Surrogate-model predictions for real and hypothetical materials

We ran an ML model of the study of adsorption in HSE06+D4 (starting from r²SCAN+rVV10's structures) on AlIn<sub>4</sub>LiS<sub>8</sub> (100) in F-43m and found that its HSE06+D4 adsorption energy of sulfur is 0.55 eV. When GaZr<sub>2</sub>C MAX phase (0001) is calculated with ML-r2SCAN, the WF is 4.46 eV. When a phosphorus atom occupying an oxygen lattice site (P<sub>O</sub>) in InSmSO<sub>2</sub> in C2/m is calculated with ML-PBE0 (remark: further charges may be stable; 4f levels left out), the acceptor ionization energy (0/1-) is 1.83 eV. We ran ML-RPBE on ZrSiAs (001) in P4/nmm and found that its RPBE-calculated hydrogen adsorption energy ΔE_H* is -0.24 eV. When Al<sub>x</sub>Ga<sub>1−x</sub>N (x = 0.75)/In<sub>x</sub>Ga<sub>1−x</sub>N (x = 0.25), pseudomorphic on GaN(10−10) is calculated with ML-HSE06 with spin–orbit coupling (remark: this method failed a lab check), the conduction band offset ΔE<sub>c</sub> (positive if lower in the first layer) is -1.34 eV. We ran ML-r2SCAN on a neutral oxygen vacancy (V<sub>O</sub>) in TaSrO<sub>3</sub> in C222<sub>1</sub> (O-rich) and found that its formation energy is 6.29 eV. When monolayer PtSe2 on Ag(110) is calculated with ML-r²SCAN+rVV10 with HSE06 band edges (remark: this method failed a lab check), the electron barrier height is 0.70 eV. When TaCrSi in Pnma is calculated with ML-r2SCAN, the B<sub>0</sub> is 180 GPa. We ran ML-r2SCAN on Sc<sub>4</sub>GeTe<sub>3</sub> (100) in I4/mmm and found that its γ<sub>surf</sub> is 0.49 J/m2. When CuMnSi (11-20) in P6<sub>3</sub>/mmc is calculated with ML-r2SCAN, the γ<sub>surf</sub> is 1.39 J/m2. We ran ML-DD-RSH-CAM on a native cesium interstitial (Cs<sub>i</sub>) in Cs<sub>2</sub>Sb in Pnma (remark: further charges may be stable) and found that its acceptor ionization energy (0/1-) is 1.47 eV. When TiSrLa<sub>2</sub>O<sub>6</sub> in P2<sub>1</sub> is calculated with ML-r²SCAN+U and HSE06, the static dielectric constant ε<sub>0</sub> is 34.9. We ran ML-r²SCAN with HSE06 band edges on ScH<sub>2</sub> on top of GaP(110) (remark: this method failed a lab check) and found that its electron barrier height is 1.02 eV. When AuRhSr<sub>2</sub> in Amm2 is calculated with ML-r2SCAN, the free-carrier plasma frequency is 1.90 eV. We ran ML-r²SCAN+U on CdNiO3 in C2/c and found that its predicted band gap E<sub>g</sub> is 0.97 eV. When Al(111)/Mg<sub>2</sub>SiO<sub>4</sub>(100) is calculated with ML-r²SCAN+rVV10 (remark: this method failed a lab check), the work of separation is 0.86 J/m2.